## WInV$_3$Nb$_6$O$_{22}$ in Cmmm, no. 65
ML-DFT-r2SCAN results
m$_h$: 5.6 m_0

## Sn in Fd$\bar{3}$m, no. 227, dilute limit of In doping
ML-DFT-r2SCAN results
solution energy referenced to the solute's elemental chemical potential: 0.20 eV

## largely disordered Y3Mg on amorphous SiO2
ML-DFT-r2SCAN results
remark: a learned potential made the glass; this method failed a lab check
Φ$_m$,eff: 3.16 eV

## AlCs$_3$K$_6$Sb$_4$ in P6$_3$/mmc, no. 194, at 300 kelvin
ML-r2SCAN+rVV10 results
lattice thermal conductivity κ$_l$ in the absence of isotopic disorder: 0.53 W/(m·K)

## Si(100) with a Ca$_2$N overlayer
ML-r2SCAN with HSE06 band edges results
remark: this method failed a lab check
electron Schottky barrier: 0.41 eV

## TaGeSi in I4mm, no. 107, tantalum vacancy migration, path: the easiest
ML-r2SCAN on a learned potential's paths results
activation energy for migration: 3.37 eV

## Co$_4$Fe$_3$Si in P4/mbm, no. 127
ML-DFT-r2SCAN results
K$_0$: 212 GPa

## CuCaSF in P4/nmm, no. 129
ML-DFT-HSE06 results
electronic dielectric constant: 4.71